Estimated by a model fitted to DFT

We ran surrogate r2SCAN+rVV10 on the CuSe$_2$(101)/CoPt(101) interface and found that its work of interfacial separation is 2.1 J m⁻².